Please note that all values here are machine-learned estimates of the indicated method's results, not actual calculations or measurements. Some random noise has been added.

Note that the estimated HSE binding energy (positive if they attract) (between neutral defects) for Hf(Si)-Niᵢ in zinc-blende Si₀.₅Ge₀.₅ (F-43m, no. 216, long-range-ordered alloy) is about 0.6 eV.
Based on estimated HSE, the Eb (positive if bound) for neutral defects for W at an interstitial site adjacent to F at the C position in 4H-SiC is estimated at 3.9 eV.
As for Au(001) on bixbyite-structured In₂O₃(110) with 13.8 atoms of F per square nanometre between them (remark: not checked against measurements), the relaxed work of separation (cost per unit area of detaching the film, with the impurity on the more favourable face) with estimated r²SCAN comes out at 0.9 J/m^2.
System: interstitial Au next to interstitial Cu in diamond cubic Si (Fd-3m); functional: estimated HSE; binding energy of the complex for neutral defects (> 0 is attractive): 0.8 eV.
The relaxed adhesion energy (work per area to split the interface, minimized over which surface keeps the impurity) that estimated r²SCAN assigns to Al₃Sc(111) on VSi-terminated V₃Si(001) with an amount of Mg equivalent to 0.55 ML between them (remark: not checked against measurements) is 1.4 J/m^2.
